| Compound | Symmetry | Case | Method | Remark | (0/+) level relative to the valence band maximum [eV] |
|---|---|---|---|---|---|
| monoclinic Rb3AmCd4Sb2O13 | P2_1/c, #14 | Cd-site La | ML-hybrid DFT (HSE06) | further charges may be stable | 2.1 |
| trigonal Sr7Mg4Cd13As16 | P3m1, #156 | interstitial H atom | ML-hybrid DFT (HSE06) | further charges may be stable | 0.7 |
| rhombohedral Na3Sn2ClF6 | R-3c, #167 | interstitial In atom | ML-r²SCAN with HSE06 band edges | further charges may be stable | 2.9 |
| CsOH·3H2O | P21/c | Sr on Cs's site | ML-r²SCAN+rVV10 with HSE06 band edges | further charges may be stable | 6.3 |
| Sr3Al2P4 | C2/c | Se on P's site | ML-hybrid DFT (HSE06) | further charges may be stable | 2.0 |
| orthorhombic SrLaCuN2 | Cmcm, #63 | Cu vacancy | ML-hybrid DFT (HSE06) | further charges may be stable | 0.4 |
| cubic ordered In1.5Ga0.5O3 | Ia-3, #206 | interstitial H atom | ML-DD-RSH-CAM | further charges may be stable | 3.8 |
| monoclinic Mg4Ta2O9 | P2_1/c, #14 | antisite Ta on the Mg sublattice | ML-hybrid DFT (HSE06) | further charges may be stable | 4.9 |
| tetragonal MgSiN2 | I4_1/amd, #141 | N-site Te | ML-r²SCAN with HSE06 band edges | further charges may be stable | 3.8 |
| Be3SeTe2 | Cc | Al on Be's site | ML-r²SCAN with HSE06 band edges | further charges may be stable | 2.6 |
| Li4SrP2 | R-3m | Ga on Li's site | ML-hybrid DFT (HSE06) | further charges may be stable | 1.3 |
| tetragonal MgHfN2 | I4_1/amd, #141 | Hf-site Nb | ML-hybrid DFT (HSE06) | further charges may be stable | 1.7 |
| tetragonal CdP2 | I4_122, #98 | P-site S | ML-hybrid DFT (HSE06) | further charges may be stable | 1.4 |
| rhombohedral Al3Si2P3 | R3m, #160 | P-site O | ML-r²SCAN with HSE06 band edges | further charges may be stable | 1.2 |
| cubic RuTe2 | - | Te-site Bi | ML-r²SCAN with HSE06 band edges | further charges may be stable | 0.3 |
| tetragonal Zr2RuPdBi2 | I-42d, #122 | Bi vacancy | ML-DD-RSH-CAM | further charges may be stable | 0.4 |
| hexagonal Cs3BiF8 | P6_3mc, #186 | F-site Te | ML-r²SCAN with HSE06 band edges | further charges may be stable | 2.2 |
| trigonal Na3NdSb2 | P-3m1, #164 | Sb vacancy | ML-r²SCAN with HSE06 band edges | further charges may be stable; 4f levels left out | 0.4 |
| hexagonal InSb | P6_3mc, #186 | native In interstitial | ML-r²SCAN+rVV10 with HSE06 band edges | further charges may be stable | 0.3 |
| Sr4Hf3SnO12 | P-1 | N on O's site | ML-r²SCAN with HSE06 band edges | further charges may be stable | 1.5 |
| tetragonal Cu2MnGeS4 | I-42m, #121 | Mn-site Tb | ML-r²SCAN with HSE06 band edges | further charges may be stable; 4f levels left out | 1.6 |
| Be2C | Fm-3m | F on C's site | ML-r²SCAN with HSE06 band edges | further charges may be stable | 1.9 |
| tetragonal NiPd3S4 | P4_2/m, #84 | Pd-site Ho | ML-r²SCAN with HSE06 band edges | further charges may be stable; 4f levels left out | 0.9 |
| orthorhombic Al4SnO7 | Pmn2_1, #31 | Al-site As | ML-DD-RSH-CAM | further charges may be stable | 2.7 |
| orthorhombic ordered Hg0.5Cd0.5S | Pna2_1, #33 | Hg-site Tm | ML-r²SCAN+rVV10 with HSE06 band edges | further charges may be stable; 4f levels left out | 1.3 |
| trigonal Mg2ZnO3 | P-3m1, #164 | Mg-site Al | ML-r²SCAN with HSE06 band edges | further charges may be stable | 5.0 |
| orthorhombic Al2U3O12 | Pbcn, #60 | O-site B | ML-r²SCAN with HSE06 band edges | further charges may be stable | 2.7 |
| MgGeN2 | I-42d | Fe on Mg's site | ML-r²SCAN with HSE06 band edges | further charges may be stable | 2.3 |
| Na3GaP2 | P21/c | P vacancy | ML-DD-RSH-CAM | further charges may be stable | 1.4 |
| monoclinic Sr6Pd5O15 | C2, #5 | O-site I | ML-r²SCAN with HSE06 band edges | further charges may be stable | 1.5 |
| monoclinic AgSnO(AsO4) | C2/c, #15 | Ag-site Dy | ML-hybrid DFT (HSE06) | further charges may be stable; 4f levels left out | 2.3 |
| orthorhombic Ba3Si2Ru4S10O5 | Cmce, #64 | Si-site P | ML-hybrid DFT (HSE06) | further charges may be stable | 1.6 |